Values estimated by a neural network for known or invented materials (not first-principles results):

ML-r²SCAN run on orthorhombic B₂GeO₄ (space group Ama2) finished: vibrational free energy (100 K) = 110 meV/atom